formula  symmetry  method  remark  result
NiSiS3(0001) surface  R-3  ML-r²SCAN+rVV10  -  VBM depth below vacuum 6.30 eV
copper(001)/yttrium disilicate (110) (thortveitite structure) interface  -  ML-r²SCAN+rVV10  this method failed a lab check  interfacial cleavage energy 0.96 J m⁻²
La3Si2PHN8  P-1  ML-r2SCAN meta-GGA  -  valence-band hole effective mass 2.11 m0
hexagonal ruthenium(0001) contact on indium monoselenide (0001) [P-6m2], coincidence cell 2  -  ML-r²SCAN+rVV10 with HSE06 band edges  this method failed a lab check  Schottky barrier Φn -0.01 eV